Surrogate-model predictions

compound & symmetry & case & theory & remark & result \\
\hline
monoclinic zirconium(IV) oxide & P2_1/c & N_O–Si_O complex & ML-HSE & - & binding energy of the complex (Fermi level at the host's own trapped hole's level, energy cost of separating the pair) -4.44 eV \\
C-type yttrium sesquioxide & - & W_Y–O_i complex & ML-predicted HSE & - & binding energy of the complex (neutral pair from neutral constituents, energy cost of separating the pair) 4.91 eV \\
rutile TiO2 & P42/mnm & La on Ti's site next to Sc on Ti's site & ML-HSE & - & binding energy of the complex ((La_Ti-Sc_Ti)[0] formed from La_Ti[+1] + Sc_Ti[−1], energy cost of separating the pair) 0.39 eV \\
hafnon (hafnium(IV) silicate) & - & F_O–Lu_Si complex & ML-predicted HSE & - & binding energy of the complex (neutral pair from neutral constituents, energy cost of separating the pair) 6.41 eV \\
elemental silicon & - & Cr_i–Mn_i complex & ML-HSE & shallow levels aren't counted & ε(+1/+2) − E_v 0.37 eV \\
monoclinic hafnium(IV) oxide & - & Sn_Hf–Cr_i complex & ML-HSE & shallow levels aren't counted & ε(+2/+3) − E_v 2.12 eV \\
2H-moly disulfide & P6_3/mmc & Li_Mo–P_S complex & surrogate HSE & - & binding energy of the complex (neutral pair from neutral constituents, energy cost of separating the pair) 1.43 eV \\
hcp cobalt metal & P6_3/mmc & interstitial N diffusion & ML-r²SCAN & - & migration barrier 1.2 eV \\
α-aluminum(III) oxide & - & K_Al–Te_O complex & ML-predicted HSE & shallow levels aren't counted & E_c − ε(−2/−1) 4.66 eV \\
bixbyite diindium trioxide & Ia-3 & P_In–Si_O complex & ML-HSE & - & binding energy of the complex (Fermi level at the host's own trapped hole's level, energy cost of separating the pair) -1.1 eV \\
zinc-blende InP & F-43m & Sr on In's site next to a vacancy of P & surrogate HSE & - & binding energy of the complex (neutral pair from neutral constituents, energy cost of separating the pair) 2.28 eV \\
quartz-type germanium(IV) oxide & - & Mg_Ge–Li_i complex & ML-predicted HSE & - & binding energy of the complex (neutral pair from neutral constituents, energy cost of separating the pair) 4.4 eV \\
α-quartz silicon(IV) oxide & P3_221 & diffusion of the P_O-Vac_O complex, singly positive & estimated r²SCAN & - & migration barrier 3.95 eV \\
cadmium(II) telluride & - & interstitial Ta diffusion, net charge +4 & surrogate HSE & - & migration barrier 1.49 eV \\
rhombohedral lanthanum aluminium oxide & - & Hf_Al–S_O complex & ML-estimated HSE & - & binding energy of the complex ((Hf_Al-S_O)[+3] formed from Hf_Al[+1] + S_O[+2], energy cost of separating the pair) -0.18 eV \\
gallium mononitride & - & La_Ga–C_i complex & ML-estimated HSE & shallow levels aren't counted & ε(0/+1) − E_v 1.92 eV \\
α-tin(II) oxide & P4/nmm & Al_Sn–Si_Sn complex & ML-predicted HSE & - & binding energy of the complex (neutral pair from neutral constituents, energy cost of separating the pair) 0.1 eV \\
carbon & Fd-3m & Al_C–Te_C complex & ML-predicted HSE & - & binding energy of the complex ((Al_C-Te_C)[+1] formed from Al_C[−1] + Te_C[+2], energy cost of separating the pair) 2.43 eV \\
4H-carborundum & - & B_C–K_i complex & ML-HSE & - & binding energy of the complex (neutral pair from neutral constituents, energy cost of separating the pair) 3.38 eV \\
2H-WSe2 & P63/mmc & Cl on Se's site next to In on W's site & estimated HSE & - & binding energy of the complex (neutral pair from neutral constituents, energy cost of separating the pair) 2.09 eV \\
beta-gallium sesquioxide & - & Cl_O–Mo_Ga complex & ML-estimated HSE & - & binding energy of the complex ((Cl_O-Mo_Ga)[+4] formed from Cl_O[+1] + Mo_Ga[+3], energy cost of separating the pair) -1.36 eV \\
indium gallium zinc oxide & P2/m & Re_Zn–F_i complex, modeled as an ordered alloy & ML-HSE & - & binding energy of the complex ((Re_Zn-F_i)[+2] formed from Re_Zn[+3] + F_i[−1], energy cost of separating the pair) 1.24 eV \\
aluminium nitride & - & interstitial He diffusion, doubly positive & surrogate r²SCAN & - & migration barrier 1.9 eV \\
zinc monoselenide & - & Al_Zn–F_i complex & estimated HSE & - & binding energy of the complex ((Al_Zn-F_i)[0] formed from Al_Zn[+1] + F_i[−1], energy cost of separating the pair) 0.68 eV \\